Learned estimates of DFT results for real and hypothetical materials (not first-principles results):

ML-DFT (r2SCAN) run on BeGeGa₂N₄ in I4̄2m finished: estimated band gap = 3.10 eV
ML-r²SCANh run on RbBeRhSe₃ in Cmcm finished: estimated band gap = 1.30 eV